Calculated results with some random noise added

1. monoclinic HfO2, fluorine–indium complex (F_O–In_Hf): approximate hybrid DFT (HSE06) E_c − ε(+1/0) 5.38 eV